* Ca3Nb2O8 in C2/c, (111) surface: ML-r²SCAN γ_surf 0.81 J m-2
* amorphous Te44Pb22La17Zn17 oxide: ML-r²SCAN+rVV10 (remark: a learned potential made the glass) energy of formation -1.69 eV atom⁻¹
* PdGa₂₄B₇N₃₂ in Cm: ML-r²SCAN electronic contribution to the dielectric constant from r2SCAN 6.14
* a-Si₀.₉₅H₀.₀₅ (2.144 g/cm3): ML-r²SCAN+rVV10 (remark: a learned potential made the glass) energy of formation 0.27 eV atom⁻¹
* FrK4Cl5 in I-4: ML-r²SCAN+rVV10 electron effective mass m* 0.44 m_e
* GaAs0.25Sb0.75/In0.1875Ga0.8125As0.75P0.25 on GaAs(001): ML-HSE06 + SOC (remark: this method failed a lab check) conduction band offset Ec(In₀.₁₈₇₅Ga₀.₈₁₂₅As₀.₇₅P₀.₂₅) − Ec(GaAs₀.₂₅Sb₀.₇₅) -0.23 eV
* Ga(010)/GaPO₄(01−12): ML-r²SCAN+rVV10 with HSE06 band edges φBn 2.38 eV
* LiBa₂ScH₄O₂ in I4/mmm, (101) facet: ML-r²SCAN ionization potential (IP) 4.39 eV
* MnGa2Ir5 in I4/mmm: ML-r²SCAN bare plasma frequency ωpl 3.95 eV
* CeRe₄Ge₂ in Pnnm, Re–Ge exchange defect, charge: 0: ML-r²SCAN close anti-site pair energy 2.36 eV
* CaAuAlO₄ in C222₁: ML-r²SCAN, without spin-orbit coupling, over all directions electron effective mass m* 1.28 m_e
* CdZr on amorphous HfSiO4: ML-r²SCAN (remark: a learned potential made the glass) unrelaxed work of separation 0.86 J m-2
* a-SiO₂/(B,Ca)Ox/a-HfO₂ (interlayer with B:Ca = 50:50 and 10.9×10¹⁴ cations cm⁻²): ML-r²SCAN (remark: a learned potential made the glass; this method failed a lab check; the HfO2 is largely crystalline) threshold voltage shift -0.605 V
* amorphous Ga20Sb9Te71: ML-r²SCAN (remark: a learned potential made the glass) static dielectric constant 28.0
* Sb₃Rh₃Al₂ in Pmmm: ML-r²SCAN bare plasma frequency ωpl 3.99 eV
* V on c-BN(110): ML-r²SCAN interfacial energy 2.33 J m-2